Estimates for ideal, clean interfaces

ML-r2SCAN+rVV10 predicts that a film of VTc(110) (Pm-3m) on BaTe3(100) (P-421m) (remark: this method failed a lab check: work of separation) has a work of separation per unit area of 2.59 J/m^2.